Rough figures, taken from calculations and perturbed at random

Q: What does approximate HSE give for the (Sc_Hf–Sr_Hf) defect complex in polar orthorhombic HfO2 in Pca21, #29 (remark: the host may rearrange around Sc_Hf–Sr_Hf(+2); the host may rearrange around Sc_Hf–Sr_Hf(+1))?
A: The (+2/+1) charge transition level above the VBM is 0.04 eV.